Surrogate-model predictions

| formula | symmetry | case | method | remark | result |
|---|---|---|---|---|---|
| bixbyite In2O3 | Ia-3 | one Ca atom in place of a host In atom in the first coordination shell of Zn occupying one In site | ML-predicted HSE06 | - | complex binding energy, Ca_In(-1) + Zn_In(-1) → Ca_In–Zn_In(-2) -0.33 eV |
| Sc2O3 | - | interstitially diffusing As [+1], bixbyite | estimated r2SCAN | - | kinetic barrier to long-range diffusion 1.17 eV |
| rutile (TiO2) | - | interstitial Li atom as a nearest neighbour of an extra Cl atom between lattice sites | ML-HSE06 | shallow levels aren't counted | +1/0 transition level relative to the CBM (downward) 0.65 eV |
| diamond cubic Si | Fd-3m | Sb replacing a Si atom paired with a Li_i interstitial | ML-HSE06 | shallow levels aren't counted | transition level above valence band (+2/0) 0.99 eV |
| rhombohedral LaAlO3 | R-3c | nearest-neighbor pair of interstitial C and Zr substituting for La | ML-estimated HSE06 | - | binding energy for E_F pinned at the valence band's top 0.4 eV |
| 4H-SiC | P63mc | La on C's site next to vanadium (V, which isn't a vacancy) on Si's site | estimated HSE06 | - | Eb for La(C)′ + vanadium(Si)^× ⇌ (La(C)-vanadium(Si))′ (energy cost of separating the pair) 1.24 eV |
| GeO2 | - | Co atom at an interstitial site carrying total charge +1, α-quartz | ML-estimated HSE06 | - | energy barrier for diffusion (excluding formation) 0.23 eV |
| HfZrO4 | Pc | F on the O site next to a Be_i interstitial, an ordered alloy | surrogate HSE06 | - | binding energy (positive if they attract) (F_O(-1) + Be_i(-2) → F_O–Be_i(-3)) 0.94 eV |
| SrTiO3 | I4/mcm | N_O + V_O complex in charge state +3, tetragonal | ML-predicted HSE06 | - | energy barrier for diffusion (excluding formation) 1.32 eV |
| wurtzite AlN | - | single Sc atom replacing Al as a nearest neighbour of a single Na interstitial | ML-estimated HSE06 | shallow levels aren't counted | +1/-1 thermodynamic level (from VBM) 5.21 eV |
| monoclinic HfO₂ | P2₁/c, no. 14 | diffusion of interstitial vanadium, net charge 0 | ML-predicted HSE06 hybrid DFT | - | migration barrier 2.56 eV |
| Mo | - | I_Mo bound to a nearest-neighbour Mo vacancy, bcc | ML-r2SCAN | - | energy barrier for diffusion (excluding formation) 1.7 eV |
| α-quartz SiO2 | P3221 | nearest-neighbor pair of iodine in place of one oxygen atom and arsenic replacing a silicon atom | ML-predicted HSE06 | - | binding energy in the neutral charge state 4.27 eV |
| molybdenite (MoS2) | P63/mmc | first-neighbour pair formed by interstitial H and a single Hf atom replacing Mo | ML-predicted HSE06 | - | binding energy (positive if they attract) (between neutral defects) 1.56 eV |
| rutile SnO2 | - | Sn at a site normally held by O in the first coordination shell of one Cu atom in place of a host Sn atom | ML-HSE06 | - | equilibrium binding energy at the conduction band's bottom 3.03 eV |
| m-ZrO2 | - | complex of Te substituting for O and an extra, interstitial O atom | ML-HSE06 | shallow levels aren't counted | thermodynamic +6/+4 level above the valence band 0.49 eV |